Machine-learning estimates, not calculations

The +1 state of Ni in interstitial configuration in SiGe (F-43m) (ordered zinc-blende) was studied in ML-predicted r2SCAN, where its hopping barrier for long-range diffusion equals 0.33 eV.

Interstitial Zr diffusion in LiTaO3 (R3c) (rhombohedral, charge +4) was studied in estimated r2SCAN, where its migration barrier equals 2.54 eV.

Within surrogate r2SCAN, the -4 state of Sr substituting Ga and migrating via a Ga vacancy in zinc-blende GaSb is found to have a hopping barrier for long-range diffusion of 2.41 eV.

Within ML-predicted HSE06, the +2 state of mobile interstitial Pd in HfO2 (polar orthorhombic) is found to have a long-range migration barrier of 2.28 eV.

Substitutional Be on the B sublattice diffusing with a B vacancy in charge state 0 in zinc-blende BAs was studied in ML-r2SCAN, where its migration barrier equals 3.54 eV.

Within estimated r2SCAN, the interstitial Ag atom [0] in Sc2O3 (bixbyite) is found to have a diffusion barrier of 1.23 eV.

Within ML-estimated r2SCAN, As(i) in charge state +5 in GeO2 (P42/mnm) (rutile) is found to have a migration enthalpy of 1.18 eV.

Within estimated r2SCAN, the interstitial Mn atom in charge state +1 in zinc-blende CdTe is found to have an energy barrier for diffusion (excluding formation) of 0.48 eV.